Dy-Pd-Ga compound Dy2Pd4Ga3 (Cmce, No. 64), (001) facet | ML-r²SCAN | work function φ: 3.88 eV
tantalum aluminum indium oxide (TaAlInO5) (P-1, No. 2), at T = 300 K | ML-r2SCAN+U | isotope-pure lattice thermal conductivity (LTC): 4.8 W/m·K
ordered Ba0.25Sr1.75Bi2S5 (Pnma, No. 62) | ML-r2SCAN+rVV10 | shear modulus of elasticity: 26.1 GPa
copper zirconium oxide (Cu2ZrO4) (Pbam, No. 55), migration of the Cu vacancy, ion charge: 2, path: the easiest | ML-r2SCAN on a learned potential's paths | migration energy ΔEm: 0.88 eV
Y-Zn-Ga compound Y2Zn2Ga (Cmmm, No. 65), (201) facet | ML-r²SCAN | work function φ: 3.58 eV
Li (110)/RuO2 (101) stack | ML-r2SCAN+rVV10 (remark: this method failed a lab check) | work of interfacial separation per unit area: 3.46 J/m^2
(P,V)Ox-inserted amorphous SiO2/HfO2 (inserted cations: 75% P, 25% V) | ML-r²SCAN (remark: a learned potential made the glass; this method failed a lab check; the HfO2 is largely crystalline) | threshold voltage shift ΔVth: -0.457 V
La3Lu3Nb3SbO19 (Cm, No. 8), La antisite on the Nb site | ML-r2SCAN with HSE06 band edges (remark: further charges may be stable) | (0/−1) thermodynamic transition level above the valence band edge: 0.96 eV
monolayer PtSe2 on CuZn(110) | ML-r2SCAN+rVV10 | work per unit area to rigidly separate the interface: 0.92 J/m^2
CuBS2 (101) (I-42d)/HfO2 (100) (P4_2/nmc) interface | ML-r2SCAN+rVV10 with HSE06 band edges | barrier height for holes going from CuBS2 to HfO2: 2.62 eV
HfO2–crystalline MoOs interface | ML-r²SCAN (remark: a learned potential made the glass; this method failed a lab check) | effective work function: 4.27 eV
TaAs2 (100) (C2/m) deposited on MoSe2 (0001) (P6_3/mmc), lattice match 2 | ML-r2SCAN+rVV10 with HSE06 band edges (remark: this method failed a lab check) | ΦBn: 0.62 eV